Machine-learning estimates, not calculations

{"formula": "alpha-quartz SiO2", "sg": "P3_221, No. 154", "case": "Ca substitutional on Si neighboring a Si vacancy defect", "xc": "ML-HSE06", "binding energy (positive if they attract) (Fermi level at the conduction band's bottom) [eV]": -2.29}
{"formula": "4H-SiC", "sg": "P6_3mc, No. 186", "case": "Ti substitutional on Si neighboring a Fe interstitial defect", "xc": "estimated HSE06", "binding energy (positive if they attract) (Ti_Si(0) + Fe_i(0) → Ti_Si–Fe_i(0)) [eV]": 0.69}
{"formula": "ZrHfO4", "sg": "Pc, No. 7", "case": "C substitutional on Hf neighboring a La substitutional on Zr, an ordered alloy", "xc": "surrogate HSE06", "remark": "shallow levels aren't counted", "transition level above valence band (0/-1) [eV]": 1.16}
{"formula": "baddeleyite-type HfO2", "case": "Zr substitutional on Hf neighboring a Be interstitial defect", "xc": "estimated HSE06", "remark": "shallow levels aren't counted", "transition level above valence band (-1/-2) [eV]": 5.48}
{"formula": "Si", "case": "Na interstitial defect neighboring a Na interstitial defect", "xc": "ML-estimated HSE06", "binding energy (positive if they attract) (Na_i(+1) + Na_i(+1) → Na_i–Na_i(+2)) [eV]": -0.36}
{"formula": "sapphire (Al2O3)", "case": "Si substitutional on O neighboring a Cu interstitial defect", "xc": "ML-predicted HSE06", "binding energy (positive if they attract) (Si_O(+1) + Cu_i(+1) → Si_O–Cu_i(+2)) [eV]": 1.02}